Surrogate-model predictions

R-3m PdCoO2(0001) on Im-3m Fe(110) by ML-predicted r²SCAN+rVV10 => work of interfacial separation 5.06 J/m2
P-62m TaN(10-10) on R-3c AlF3(01-12) by ML-predicted r²SCAN+rVV10 (remark: this method failed a lab check: work of separation) => work of interfacial separation 1.43 J/m2
cubic ZnS(110) covered by spinel MgSc<sub>2</sub>S<sub>4</sub>(110) by ML-predicted r²SCAN+rVV10 => work of interfacial separation 0.62 J/m2
I41/amd WB(001) on C2/m Zn2V2O7(021) by ML-predicted r²SCAN+rVV10 (remark: this method failed a lab check: work of separation) => work of interfacial separation 0.94 J/m2
hexagonal MoC(11-20) covered by hexagonal Pt<sub>2</sub>B(10-10) by ML-predicted r²SCAN+rVV10 => work of interfacial separation 4.49 J/m2
fcc Pt(110) covered by cubic V<sub>3</sub>Sb(110) by ML-predicted r²SCAN+rVV10 => work of interfacial separation 7.07 J/m2
Fm-3m VH2(110) on Fm-3m Ni(111) by ML-predicted r²SCAN+rVV10 => work of interfacial separation 3.62 J/m2
CaF<sub>2</sub>(111)/Ga(010) interface by ML-predicted r²SCAN+rVV10 (remark: this method failed a lab check: a work of adhesion's change between two substrates) => work of separation (WoS) 0.31 J/m2
CoSi<sub>2</sub>(111)/Os(0001) interface by ML-predicted r²SCAN+rVV10 (remark: this method has passed no lab check, and failed one on pairs that react) => work of separation (WoS) 4.49 J/m2
rhombohedral KErS<sub>2</sub>(10-14) covered by cubic TiW(111) [bcc (111)] by ML-predicted r²SCAN+rVV10 (remark: this method failed a lab check: work of separation) => work of interfacial separation 1.61 J/m2
cubic CdTe(100) covered by orthorhombic GaO<sub>2</sub>H(100) by ML-predicted r²SCAN+rVV10 => work of interfacial separation 0.44 J/m2
Pm-3m ScAl3(111) on Fm-3m VH2(111) by ML-predicted r²SCAN+rVV10 => work of interfacial separation 2.41 J/m2